## hafnium aluminum tantalum oxide glass (Hf0.68Al0.18Ta0.14O1.98)
ML-r2SCAN+rVV10 results
remark: a learned potential made the glass
Young's modulus: 145 GPa